Estimates, from a fitted model

Columns: ML-estimated Debye characteristic temperature [K]; ML-estimated bulk modulus K [GPa]; ML-estimated average atomic volume [Å³/atom]
BaFe2O8Si2, 429 80 13.68
Sr2CuTe0.95W0.05O6 (I4/m), 390 130 12.46
B4Ni3Zr, 626 230 9.36
AuCaSi (Imm2), 283 80 20.5
MnNi(RhO3)2, 453 200 10.01
Al4Cu, 458 90 15.88
ZrTa2VN4, 548 300 10.49
AsMoSn, 339 120 18.81
Lu6Pt20Sr3, 233 170 18.19
Cr0.65Os0.35, 448 280 12.76
CrW5, 390 290 15.22
NdGeAg, 294 80 21.8
Sr2CuTe0.23W0.77O6 (I4/m), 371 140 12.42
Nb8NiS6Ti6, 419 170 15.91
Fe2KSb2, 190 34 24.1
As7Co12Sc2, 386 160 13.04
CuLuSi2, 398 110 16.37
GdI, 160 33 32.9
AuGa4Ge2Y, 260 80 19.31
C0.702Ir0.198Sb0.84Se, 196 32 24.0
EuNi2Si2, 328 110 15.84
Pd5Si2Sm (I4/mmm), 286 150 15.95
AsNi2Se2, 246 59 17.07
LuZn2, 270 77 19.09